crystal & symmetry & theory & average volume per atom [Å³ per atom] \\
\hline
SnGa$_{3}$Zn$_{2}$GeAs$_{7}$ & P2$_{1}$, no. 4 & ML-r²SCAN & 23.3 \\
Mg$_{3}$CuSc$_{4}$ & P4/mmm, no. 123 & ML-r²SCAN & 21.7 \\